Machine-learning estimates, not calculations

Q: What does surrogate r2SCAN+rVV10 give for P4/mmm MnIr(110) on Fd-3m LaRh2(110)?
A: The work of separation W_sep is 3.79 J m⁻².

Q: What does surrogate r2SCAN+rVV10 give for orthorhombic ScGe₂(021) deposited on tetragonal TaRu(101)?
A: The work of separation W_sep is 3.41 J m⁻².

Q: What does surrogate r2SCAN+rVV10 give for orthorhombic PtGe₂(110) deposited on cubic TbZn(100)?
A: The work of separation W_sep is 2.93 J m⁻².

Task: estimate the surrogate r2SCAN+rVV10 result for orthorhombic PtSi(100) deposited on rhombohedral SrCN₂(01-12) (remark: this method failed a lab check: work of separation).
Answer: work of separation W_sep 0.91 J m⁻²

Task: estimate the surrogate r2SCAN+rVV10 result for cubic Mo₃Si(100) deposited on hexagonal Nb₃S₄(10-10).
Answer: work of separation W_sep 2.43 J m⁻²

Task: estimate the surrogate r2SCAN+rVV10 result for rhombohedral CaGa₂As₂(10-14) deposited on trigonal AgScSe₂(10-12).
Answer: work of separation W_sep 1.12 J m⁻²

Q: What does surrogate r2SCAN+rVV10 give for tetragonal Bi₂O₂Se(103) deposited on orthorhombic Au₂O₃(110)?
A: The work of separation W_sep is 2.17 J m⁻².

Q: What does surrogate r2SCAN+rVV10 give for Al(001) on GeO2(110) (rutile structure) (remark: this method failed a lab check: a work of adhesion's change between two substrates)?
A: The work of separation W_sep is 1.44 J m⁻².

Task: estimate the surrogate r2SCAN+rVV10 result for Im-3m Nb(100) on Pm-3m TbZn(111).
Answer: work of separation W_sep 3.12 J m⁻²

Task: estimate the surrogate r2SCAN+rVV10 result for hexagonal NbN(10-10) deposited on hexagonal YSi₂(11-20).
Answer: work of separation W_sep 1.59 J m⁻²

Task: estimate the surrogate r2SCAN+rVV10 result for Sc(0001) on TiO2-ended SrTiO3(001) (cubic perovskite structure) (remark: this method failed a lab check: a work of adhesion's change between two substrates).
Answer: work of separation W_sep 2.87 J m⁻²

Task: estimate the surrogate r2SCAN+rVV10 result for the RuAl(110)–Si-ended La₂SiO₅(010) (X1 oxyorthosilicate structure) interface (remark: this method failed a lab check: a work of adhesion's change between two substrates).
Answer: work of separation W_sep 1.04 J m⁻²

Task: estimate the surrogate r2SCAN+rVV10 result for cubic PaAs(100) deposited on cubic ZnS(110) (remark: this method failed a lab check: work of separation).
Answer: work of separation W_sep 0.86 J m⁻²

Task: estimate the surrogate r2SCAN+rVV10 result for orthorhombic Ni₂Si(101) deposited on hexagonal CaAgAs(10-10) (remark: this method failed a lab check: work of separation).
Answer: work of separation W_sep 2.43 J m⁻²

Q: What does surrogate r2SCAN+rVV10 give for Fm-3m PtSn2(111) on Pm-3m HoRh(111)?
A: The work of separation W_sep is 2.91 J m⁻².

Q: What does surrogate r2SCAN+rVV10 give for cubic V₃Sb(100) deposited on rhombohedral Zr₃O(10-11)?
A: The work of separation W_sep is 3.48 J m⁻².